Approximate values from a learned model for known or invented materials (not first-principles results):

crystal & symmetry & theory & average elastic wave velocity v$_{m}$ [km/s] \\
\hline
FeSiS & P2$_{1}$, No. 4 & ML-r²SCAN & 5.85 \\
TaIr$_{6}$Hf & P4/mmm, No. 123 & ML-r²SCAN & 3.39 \\
Ca5Tl3In2Pd10 & Fm-3m & ML-r²SCAN & 1.83 \\
AuPdZr$_{2}$ & Pmc2$_{1}$, No. 26 & ML-r²SCAN & 2.10 \\
Pt$_{2}$HfLa & Amm2, No. 38 & ML-r²SCAN & 1.76 \\
VTaO$_{5}$ & Pnma, No. 62 & ML-r²SCAN & 3.64 \\
Ti$_{6}$Ba$_{7}$I$_{6}$O$_{34}$ & C2/c, No. 15 & ML-r²SCAN & 2.85 \\
OPd2In2 & P21/m & ML-r²SCAN & 1.98 \\
NbRuIrPt & Pmmm & ML-r²SCAN & 3.81 \\
PtSe$_{4}$ & Amm2, No. 38 & ML-r²SCAN+rVV10 & 1.65 \\
Ga$_{2}$CsF$_{7}$ & Cmmm, No. 65 & ML-r²SCAN & 2.99 \\
BaSrGeO4 & I4mm & ML-r²SCAN & 3.58 \\
Bi$_{2}$Te$_{2}$S & R-3m, No. 166 & ML-r²SCAN+rVV10 & 1.77 \\
ZnNi$_{5}$ & Cmmm, No. 65 & ML-r²SCAN & 3.51 \\
Zn$_{2}$Tl$_{2}$TiAs$_{4}$F$_{22}$ & P2$_{1}$, No. 4 & ML-r²SCAN & 1.64 \\
MgPdNi$_{2}$Sc$_{4}$ & P4mm, No. 99 & ML-r²SCAN & 3.07 \\
AgF6Mn & P-31c, no. 163 & ML-r²SCAN & 2.01 \\
LaY$_{4}$Te$_{7}$PtO$_{4}$ & Cm, No. 8 & ML-r²SCAN+rVV10 & 2.05 \\
AuNi$_{3}$ & R3m, No. 160 & ML-r²SCAN & 2.53 \\
AuScLaTe$_{3}$ & P2$_{1}$/m, No. 11 & ML-r²SCAN+rVV10 & 1.94 \\
C20H16N2O2 & P-1 & ML-r²SCAN+rVV10 & 2.37 \\
Ta$_{4}$NbSr & C2/m, No. 12 & ML-r²SCAN+U & 2.05 \\
Sn$_{4}$O$_{9}$As$_{2}$ & P2$_{1}$/c, No. 14 & ML-r²SCAN & 1.95 \\
Ag$_{3}$Cu$_{3}$Ga$_{6}$Zn$_{4}$Mg$_{19}$ & Pmmn, No. 59 & ML-r²SCAN & 3.17 \\